Within ML-r2SCAN and r2SCAN+rVV10, monoclinic AsTe2 (C2/m) is found to have a static relative permittivity of 90. Within ML-r2SCAN and r2SCAN+rVV10, orthorhombic LaMo3AsSe6S3 (P2_12_12) is found to have a static relative permittivity of 15.4. Within ML-r²SCAN, hexagonal NaMgP (P6_3/mmc) is found to have a static relative permittivity of 14.9. Within ML-r2SCAN and HSE06, NaLu2GaSe6 (P21/c) is found to have a static relative permittivity of 13.7. Within ML-PBE0, normal spinel nickel aluminate is found to have a static relative permittivity of 8.9. monoclinic Zn2HgTe3 (Cc) was studied in ML-HSEsol, where its static relative permittivity equals 12.3. Within ML-r²SCAN, orthorhombic Ti2ZrN4 (Cmcm) is found to have a static relative permittivity of 153. Within ML-r²SCAN, orthorhombic Mg5ZrTi4O15 (Cmm2) is found to have a static relative permittivity of 34.0.